Estimates for ideal, clean interfaces

Calculations on TiN(001) on PdSi(111) (MnP structure) with ML-predicted r²SCAN+rVV10 (remark: this method has passed no lab check, and failed one on pairs that react) yield a reversible work per unit area to separate the interface into two free surfaces of 1.59 J m-2.

Calculations on PdGa(110) (P2_13) grown on ZrGe2(010) (Cmcm) with ML-predicted r²SCAN+rVV10 yield a work per unit area to separate the interface into two free surfaces of 2.57 J m-2.

Calculations on SrGa4(101) (I4/mmm) grown on Ta2Si(101) (I4/mcm) with ML-predicted r²SCAN+rVV10 yield a work per unit area to separate the interface into two free surfaces of 2.81 J m-2.

With ML-predicted r²SCAN+rVV10, we obtain for V3Ge(100) (Pm-3n) grown on HgCdTe2(001) (P-4m2) [zincblende (100)] (remark: this method failed a lab check: work of separation) a work per unit area to separate the interface into two free surfaces of 1.69 J m-2.